None of the values below was calculated or measured; each is a machine-learned estimate of what the named method would yield. Some random noise has been added.

Here the interfacial segregation energy for the titanium aluminide/SiGe(110) interface with aluminum at an interstitial site (remark: an idealized interface) is given by ML-r²SCAN as -2.1 eV.
The ML-HSE prediction for the binding energy (positive if they attract) (between neutral defects) of a Ga substitutional on Ti next to a Si substitutional on O (GaTi–SiO) in anatase titania (I4$_1$/amd) is about 0.8 eV.
The ML-HSE value of the binding energy of the complex for neutral defects (positive = bound) for F on Ge's site next to interstitial Pd in zinc-blende SiGe (F-43m, an ordered alloy) is 2.8 eV.
The ML-HSE data give the defect-defect binding energy for the Se monovacancy in single-layer molybdenum diselenide after capturing a single nitrogen adatom (remark: all defects neutral) as about 3.9 eV.
For a Co_Zr-Sr_Zr pair in zircon-type ZrSiO4, the binding energy (positive if they attract) (between neutral defects) expected from ML-HSE is about 0.2 eV.
The ML-HSE result for the binding energy (positive if they attract) (between neutral defects) of Nb on La's site next to interstitial Li in rhombohedral LaAlO3 (R-3c) is 2.0 eV.
The value we adopt for the ML-HSE association energy (neutral defects, positive = bound) of the Sb_Ge–H_Si pair in zinc-blende SiGe (ordered arrangement of the alloy atoms) is 1.72 eV.
For Hf on Si's site next to interstitial Au in α-quartz SiO2 (P3221), we find the ML-HSE pair binding energy for neutral defects (energy cost of separating the pair) to be 0.63 eV.
For a substitutional antimony atom in the interfacial region of WNi$_{4}$ (relaxed from COD 1523560)/silicon(111) (remark: an idealized interface), the solute segregation energy (energy with the dopant at its preferred interface site less that with it in the semiconductor) expected from ML-r²SCAN is -0.9 eV.
The ML-HSE pair binding energy (energy cost of separating the pair) for neutral defects for the Cr_Zr–S_O center in monoclinic zirconium oxide is 1.9 eV.
What does ML-r²SCAN give for the relaxed work of separation (impurity left on the energetically preferred surface) of an interface holding 0.83 ML of phosphorus between rhodium(111) and hafnium oxide (001) (tetragonal zirconia structure) (remark: not checked against measurements)? 0.2 J/m^2.
Q: What is the ML-r²SCAN segregation energy (negative when the best interface site is more stable than a site inside the semiconductor) for bismuth on the Si sublattice at the interface that silicon(110) forms with lanthanum tristannide (remark: an idealized interface)? A: about -1.80 eV.
Going by ML-HSE, the binding energy E$_{b}$ (neutral pair from neutral constituents, positive means attraction) for the ($\mathrm{V_{C}}$ + $\mathrm{Pd_{i}}$) complex in 3C-SiC should be 6.40 eV.
Estimated binding energy (positive if they attract) (between neutral defects) for Zr on Ge's site next to interstitial B in diamond-cubic Ge (Fd-3m) (ML-HSE): 1.5 eV.
Checked the ML-r²SCAN relaxed separation work (lower of the values for leaving the impurity on the film or on the substrate) for the CuAu(101)/tantalum nitride (110) (rock salt structure) interface with aluminum at a dose of 2.4e14 cm^-2 (remark: not checked against measurements) and got 2.3 J/m^2.
With the ML-r²SCAN functional, the bulk-to-interface transfer energy (dopant energy at the best interface site minus that in the semiconductor) for interstitial fluorine at the junction of AuCu$_{3}$ and silicon(100) (remark: an idealized interface) works out to -0.46 eV.
If ML-r²SCAN+rVV10 is used for molybdenum(110) on Ru-terminated ruthenium monosilicide (111) (caesium chloride type) with chromium at an areal density of 5.1 nm^-2 trapped beneath the film (remark: this method has passed no lab check, and failed one on pairs that react), the resulting work of adhesion (energy per area to part the interface into relaxed surfaces, leaving the impurity where the energy is lower) is 4.98 J/m^2.
Going by ML-r²SCAN+rVV10, the interfacial work of separation for a layer of tin(100) on a substrate of dinickel boride (101) (CuAl2 type) with 1.38 ML of fluorine sandwiched between them (remark: this method has passed no lab check, and failed one on pairs that react) should be 1.4 J/m^2.
